Rough figures, taken from calculations and perturbed at random

At the approximate HSE06 level, the 1NN complex of Fe occupying one Ga site with an interstitial H atom in beta-Ga2O3 in C2/m shows a fixed-charge binding energy for Fe_Ga(+1) + H_i(+1) → Fe_Ga–H_i(+2) of -0.49 eV.